Surrogate-model predictions

Within surrogate HSE06, a Bi substitutional complexed with a vanadium interstitial in diamond cubic silicon (space group Fd-3m) is found to have a binding energy (positive if they attract) (Fermi level at the conduction band's bottom) of 0.55 eV.

Fe on Hf's site next to La on Hf's site in monoclinic HfO2 was studied in ML-predicted HSE06, where its reaction energy gain for Fe_Hf(+1) + La_Hf(-1) → Fe_Hf–La_Hf(0) equals 0.84 eV.